Estimates for ideal, clean interfaces

1. Fm-3m Ag(100) on I-42d AgAlTe2(101): ML-r2SCAN+rVV10 (remark: this method failed a lab check: work of separation) work of separation W_sep 1.1 J m-2
2. tantalum carbide (100)/barium hexafluoronickelate(IV) (101̄0): ML-r2SCAN+rVV10 (remark: this method failed a lab check: work of separation) work of separation W_sep 2.24 J m-2
3. CaAg(010)/tungsten carbide (101̄1): ML-r2SCAN+rVV10 work of separation W_sep 1.94 J m-2
4. P63/mmc TiSe(10-10) on P4132 Ta3Al2C(100): ML-r2SCAN+rVV10 work of separation W_sep 2.67 J m-2
5. barium zincate (0001)/MgAl₂Se₄(0001): ML-r2SCAN+rVV10 work of separation W_sep 0.22 J m-2
6. gallium arsenide (110)/cubic cesium lead bromide (110): ML-r2SCAN+rVV10 work of separation W_sep 0.44 J m-2
7. hexagonal cobalt(0001)/zirconium dodecaboride (100): ML-r2SCAN+rVV10 work of separation W_sep 4.37 J m-2
8. magnesium(101̄1)/SrCuAs(101̄0): ML-r2SCAN+rVV10 (remark: this method failed a lab check: work of separation) work of separation W_sep 1.08 J m-2
9. rhombohedral indium monoselenide (0001)/aluminum nitride (0001)A: ML-r2SCAN+rVV10 work of separation W_sep 0.32 J m-2
10. platinum monogermanide (001)/magnesium ditelluride (100): ML-r2SCAN+rVV10 (remark: this method failed a lab check: work of separation) work of separation W_sep 0.83 J m-2
11. V₈N(110)/sodium(100): ML-r2SCAN+rVV10 work of separation W_sep 1.28 J m-2
12. Ta₄N₅(100)/dihafnium silicide (001): ML-r2SCAN+rVV10 work of separation W_sep 3.91 J m-2
13. lanthanum(001)/cobalt disilicide (111) (fluorite structure): ML-r2SCAN+rVV10 (remark: this method has passed no lab check, and failed one on pairs that react) work of separation W_sep 3.34 J m-2
14. Im-3m Li(110) on C2/m Nb2Se(001): ML-r2SCAN+rVV10 work of separation W_sep 1.25 J m-2
15. Cu₁₅Si₄(100)/tin dioxide (100): ML-r2SCAN+rVV10 (remark: this method failed a lab check: work of separation) work of separation W_sep 1.44 J m-2
16. lanthanum dihydride (110)/copper aluminum disulfide (101): ML-r2SCAN+rVV10 (remark: this method failed a lab check: work of separation) work of separation W_sep 1.26 J m-2
17. dihafnium silicide (101)/body-centered cubic tungsten(110): ML-r2SCAN+rVV10 work of separation W_sep 4.24 J m-2
18. Ti₂GaC(101̄0)/dihafnium sulfide (0001): ML-r2SCAN+rVV10 work of separation W_sep 2.64 J m-2
19. Zr₂Se(100)/HoMg(110): ML-r2SCAN+rVV10 work of separation W_sep 1.75 J m-2
20. rubidium chloride (100)/boron arsenide (100): ML-r2SCAN+rVV10 work of separation W_sep 0.37 J m-2
21. titanium aluminide (101)/sodium oxide (110) (antifluorite structure): ML-r2SCAN+rVV10 (remark: this method failed a lab check: a work of adhesion's change between two substrates) work of separation W_sep 1.38 J m-2
22. CuAl(101̄)/discandium carbide (011̄1): ML-r2SCAN+rVV10 work of separation W_sep 2.52 J m-2
23. lanthanum antimonide (100)/Mg₂NF(001): ML-r2SCAN+rVV10 (remark: this method failed a lab check: work of separation) work of separation W_sep 0.7 J m-2
24. Fd-3m Bi2Ru2O7(110) on Pnma GeS(001): ML-r2SCAN+rVV10 (remark: this method failed a lab check: work of separation) work of separation W_sep 1.42 J m-2